* IrAg3 in I4/mmm: ML-r2SCAN universal anisotropy 1.20
* Fr7SrY2B15O30 in R32: ML-r2SCAN universal anisotropy 2.54